Estimates, from a fitted model

Columns: ML-estimated C12 [GPa]; ML-estimated volume per atom [Å³/atom]; ML-estimated enthalpy of formation [eV per atom]; ML-estimated melting temperature [K]; ML-estimated Debye θ [K]
Zn0.99Li0.01O2H2: 44, 10.6, -1.4, 834, 350
SbTeP [P4/nmm]: 23, 27, -0.05, 745, 200
MnCu2Pt: 140, 13.4, -0.22, 1429, 290
Fe0.4Ir0.6O2: 220, 10.4, -1.1, 1619, 470
NaGa6PO12: 100, 11.3, -2.3, 1654, 510
K3Cd5Cu2F17: 42, 14.4, -2.5, 1116, 320
Mo0.94Ta0.06: 160, 15.6, -0.03, 2747, 440
Ce0.7La0.3Si1.67: 47, 21, -0.75, 1828, 340
Eu3Zn4: 24, 26, -0.34, 873, 190
Ga0.98Mn0.02AsO4: 22, 13.6, -1.8, 1137, 330
Ca0.081Mg0.0345Co0.0345Si3Al1.9Fe2.925O12: 110, 9.6, -2.7, 1726, 710
V0.03Cr0.97: 73, 12.0, 0.07, 2059, 620
TiC2: 140, 9.5, -0.37, 2532, 860
CsBaTiPdF9: 31, 16.5, -3.2, 955, 230
NiBrF: 41, 17.6, -1.4, 1126, 240
K0.9La0.1: 3.5, 72, 0.02, 394, 91
Mg0.99Mn0.01O2H2: 43, 8.2, -1.9, 1013, 580
YCo3Si [Pm-3m, #221]: 90, 14.1, -0.50, 1595, 410
SrMnSb2O7: 90, 12.8, -2.1, 1657, 420
Ni0.56Pt0.44: 180, 12.9, -0.09, 1676, 330
NaCsCl2: 11, 31, -2.2, 857, 200
Pt0.5Sb3.5: 36, 27, -0.18, 853, 200
CrO: 110, 10.3, -1.9, 2310, 510
GaSn2P3O11: 23, 13.7, -2.2, 1035, 350